This document contains no calculations or measurements, only machine-learned estimates of what each named method would give. Some random noise has been added.

The short answer is that the surrogate r2SCAN relaxed work of adhesion for the Ag(111)/Ta-terminated tungsten carbide-structured TaN(10-11) junction incorporating O at a dose of 5.3e14 cm^-2 (remark: not checked against measurements) is 0.86 J/m^2.
Based on surrogate HSE06, the complex binding energy for neutral defects (energy released on pairing) for Al at an interstitial site next to Te at the O position (Al(i)–Te(O)) in sinoite (disilicon dinitride oxide) is estimated at 0.09 eV.
With exchange and correlation described by surrogate r2SCAN+rVV10, the relaxed film-substrate work of separation for the Tl(0001)/V-terminated VB2(0001) junction incorporating C at an areal density of 8.6 nm^-2 (remark: this method has passed no lab check, and failed one on pairs that react) is 1.6 J/m^2.
Applied to Nb(110) on LiYF4(101) with 13.1 Zr atoms per square nanometre between them (remark: not checked against measurements), surrogate r2SCAN gives the relaxed separation work as 0.7 J/m^2.
As for the Pd(111)/Nb2O5(111) interface with 8.9 B atoms per square nanometre (remark: not checked against measurements), the relaxed work of separation (cost per unit area of detaching the film, with the impurity on the more favourable face) with surrogate r2SCAN comes out at about 1.3 J/m^2.
The surrogate r2SCAN+rVV10 number for the relaxed film-substrate work of separation of a layer of Sb(0001) on a substrate of C54-structured TiSi2(111) with Al at 11.6 atoms per nm² sandwiched between them (remark: this method has passed no lab check, and failed one on pairs that react) is about 0.7 J/m^2.
Turning to C in an interstitial position paired with substitutional vanadium on the Ga site in cubic gallium(III) arsenide, the surrogate HSE06 binding energy (positive if they attract) (between neutral defects) amounts to 2.8 eV.
